Estimated by a model fitted to DFT

[ML-estimated r2SCAN+rVV10] Re (0001)/PtSi (210) (MnP structure) (remark: this method has passed no lab check, and failed one on pairs that react): work of separation W_sep = 3.31 J m-2
[ML-estimated r2SCAN+rVV10] Na(110) on LiNbO3(11−20) (lithium niobate structure) (remark: this method failed a lab check: a work of adhesion's change between two substrates): work of separation W_sep = 0.99 J m-2
[ML-estimated r2SCAN+rVV10] Fd-3m ZnGa2O4(111) on P63/mmc LiNbO2(0001): work of separation W_sep = 2.91 J m-2
[ML-estimated r2SCAN+rVV10] orthorhombic Ir3Si4 (100) on fcc Pb (100): work of separation W_sep = 1.71 J m-2
[ML-estimated r2SCAN+rVV10] rhombohedral MoB2 (10-14) on cubic TiC (100): work of separation W_sep = 2.93 J m-2
[ML-estimated r2SCAN+rVV10] rhombohedral AgScO2 (01-12) on orthorhombic SrSnO3 (010): work of separation W_sep = 1.22 J m-2
[ML-estimated r2SCAN+rVV10] Cu (111)/Sn-terminated Zr2SnC (0001) (211 MAX structure) (remark: this method has passed no lab check, and failed one on pairs that react): work of separation W_sep = 2.67 J m-2
[ML-estimated r2SCAN+rVV10] cubic TiIr3 (100) on cubic TmMg (110): work of separation W_sep = 4.48 J m-2